{"formula": "Li2Sr2O6", "sg": "P-1", "xc": "ML-HSE06 hybrid DFT", "predicted E_g^SOC [eV]": 4.79}
{"formula": "Na6CuB4O10", "sg": "Pmc21", "case": "at 300 K", "xc": "ML-r2SCAN meta-GGA", "tunnelling contribution as a percentage of thermal conductivity": 37.8}
{"formula": "RuPdO4", "sg": "I4_1md", "case": "at 300 K", "xc": "ML-r2SCAN+U", "specific-heat-weighted anharmonic phonon linewidth in percent of frequency": 0.71}
{"formula": "Zn2ReON2", "sg": "Cmc21", "xc": "ML-r2SCAN meta-GGA", "highest longitudinal-optic (LO) polar mode frequency [cm^-1]": 875}
{"formula": "CdMn4Y", "sg": "F-43m", "xc": "ML-r2SCAN meta-GGA", "saturation magnetic polarisation J_s [T]": 0.006}
{"formula": "Mg2RhBi5", "sg": "Cmcm", "xc": "ML-r2SCAN meta-GGA", "reflectance at a wavelength of 650 nm [%]": 62.7}
{"formula": "Ir8Zn", "sg": "I4/mmm", "xc": "ML-r2SCAN meta-GGA", "total magnetic moment per atom [μB/atom]": 0.000}
{"formula": "Al2AgLiTe4", "sg": "I-4", "case": "at 300 K", "xc": "ML-r2SCAN+rVV10", "median mean free path Λ of thermal energy carriers [nm]": 90}
{"formula": "SnNa3F7", "sg": "Cm", "xc": "ML-r2SCAN meta-GGA", "ρ_calc [g/cm3]": 3.48}
{"formula": "CuPd2Hf2", "sg": "P4/mbm", "xc": "ML-r2SCAN meta-GGA", "second-order elastic constant C12 [GPa]": 134}
{"formula": "Al7In24Pb", "sg": "Pm-3m", "xc": "ML-r2SCAN meta-GGA", "cohesive energy E_c [eV per atom]": 2.53}
{"formula": "Y2GeO5", "sg": "P21/c", "case": "at 300 K", "xc": "ML-r2SCAN meta-GGA", "90% thermal conductivity accumulation frequency [cm^-1]": 187}
{"formula": "Rh2Sn6Ag2NiLa8", "sg": "R3m", "xc": "ML-r2SCAN meta-GGA", "current spin polarisation P [%]": 10}
{"formula": "MnNb2O6", "sg": "P21/c", "case": "at 300 K", "xc": "ML-r2SCAN meta-GGA", "polycrystalline lattice thermal conductivity (100 nm grain size) [W/mK]": 3.14}
{"formula": "In3LaK2SeBr13", "sg": "P2_1", "xc": "ML-r2SCAN+rVV10 shifted to the HSE06 gap", "photovoltaic efficiency limit of a 0.5 μm film from direct optical transitions [%]": 8.2}
{"formula": "Ni2Se2BrCl", "sg": "Pmm2", "xc": "ML-r2SCAN+rVV10", "lowest plasmon energy [eV]": 15.6}